According to ML-r2SCAN+rVV10, CsCuAs (C2/m) has a plasma frequency of 3.09 eV.

According to ML-r2SCAN, Sr₂Zn₅Al (Cmcm) has a plasma frequency of 3.48 eV.

At the ML-r2SCAN+rVV10 level, Ba₃Nd₅NbSb₃P₄ (Pnma) shows a plasma frequency of 1.25 eV.

According to ML-r2SCAN, OsRh₂Ir₃ (C2/m) has a plasma frequency of 7.58 eV.

According to ML-r2SCAN, Be₂Al₃Cu₃₄Si₃ (Pmm2) has a plasma frequency of 5.81 eV.

At the ML-r2SCAN+rVV10 level, Sr4PbSbN (Cmcm) shows a plasma frequency of 1.00 eV.

According to ML-r2SCAN, La₂Ru₂In (Immm) has a plasma frequency of 3.45 eV.

According to ML-r2SCAN, Ir5Be3Si2 (I4/m) has a plasma frequency of 5.11 eV.

According to ML-r2SCAN, Sc₃Ag₂Mg (P4/mmm) has a plasma frequency of 4.08 eV.

According to ML-r2SCAN, Ru₅Rh₇ (I4/mmm) has a plasma frequency of 7.30 eV.

At the ML-r2SCAN level, SrNb₂Pd₂Pt₂Rh₄ (Pmmm) shows a plasma frequency of 3.76 eV.

According to ML-r2SCAN, Ti₄NbAu₃ (P4/mmm) has a plasma frequency of 3.77 eV.

According to ML-r2SCAN, Pd₈SnGe₂ (Immm) has a plasma frequency of 4.63 eV.

According to ML-r2SCAN, Mg4Ta12In3Ga6Ru17 (P3m1) has a plasma frequency of 1.77 eV.

At the ML-r2SCAN level, CaYSn₃ (P3̄1m) shows a plasma frequency of 3.22 eV.

At the ML-r2SCAN level, Th2Ni3B5Ir5 (P4/mmm) shows a plasma frequency of 3.47 eV.

According to ML-r2SCAN, from the Fermi surface, Y₁₀Ni₂₂Rh₆Pb (P2₁) has a mean plasma frequency of 1.79 eV.

According to ML-r2SCAN, Ir₅AuGa₄ (P4/mmm) has a plasma frequency of 4.89 eV.

At the ML-r2SCAN level, Sc₄CuC₂O (P6̄m2) shows a plasma frequency of 2.50 eV.

According to ML-r2SCAN, Pt₁₅ScSn₄ (Im3̄) has a plasma frequency of 2.13 eV.

According to ML-r2SCAN+U+rVV10, Rb₂Cu₂Cl₅ (Ima2) has a plasma frequency of 1.30 eV.

According to ML-r2SCAN, ordered Ba₀.₅Sr₂.₅Zn₂ (P4/mmm) has a plasma frequency of 3.54 eV.

According to ML-r2SCAN+rVV10, BaCa₃Pd (Pmn2₁) has a plasma frequency of 1.92 eV.

At the ML-r2SCAN level, InMo₂S₄ (R3̄m) shows a plasma frequency of 2.67 eV.